Surrogate-model predictions

| Crystal | Symmetry | Case | Functional | Result |
|---|---|---|---|---|
| monoclinic HfO2 | - | Te_O–V_O complex [+2] | surrogate r2SCAN | migration enthalpy 2.94 eV |
| ZrO2 | P42/nmc | interstitial antimony diffusion, tetragonal, charge +3 | ML-HSE06 | migration barrier 1.92 eV |
| SiC | F-43m | Bi on the Si site paired with a Si vacancy, q = +2, 3C | ML-r2SCAN | long-range migration barrier 6.18 eV |
| SnO | P4/nmm | Ta migration by the interstitial mechanism, tetragonal, charge +4 | ML-estimated r2SCAN | rate-limiting migration barrier 1.36 eV |
| LiTaO3 | R3c | Mn migration by the interstitial mechanism, rhombohedral, charge +3 | surrogate r2SCAN | migration energy 1.55 eV |
| rutile GeO2 | - | 0 state of vacancy-assisted Se on O sites (with V_O) | ML-estimated r2SCAN | kinetic barrier to long-range diffusion 3.7 eV |
| bixbyite Sc2O3 | - | As interstitial [+5] | surrogate HSE06 | rate-limiting migration barrier 2.25 eV |
| SiGe | F-43m | C migration by the interstitial mechanism, ordered zinc-blende, charge -1 | estimated HSE06 | long-range migration barrier 0.81 eV |
| Al2O3 | - | mobile interstitial Mn, q = +2, corundum | ML-HSE06 | migration barrier 3.44 eV |
| Si3N4 | P63/m | carbon migration by the vacancy mechanism, β-phase, on N's site, paired with a vacancy of N, charge 0 | ML-r2SCAN | migration energy 5.04 eV |
| GaAs | F-43m | C_As with a neighbouring V_As carrying total charge 0, zinc-blende | estimated r2SCAN | migration barrier 2.55 eV |
| AlAs | F-43m | P migration by the vacancy mechanism, zinc-blende, on As's site, paired with a vacancy of As, charge -3 | surrogate HSE06 | rate-limiting migration barrier 3.15 eV |
| La2O3 | P-3m1 | interstitial Cd, q = 0, hexagonal | surrogate r2SCAN | migration energy 0.77 eV |
| ZnO | - | Zr_Zn-V_Zn pair [0], wurtzite | ML-r2SCAN | migration barrier 1.45 eV |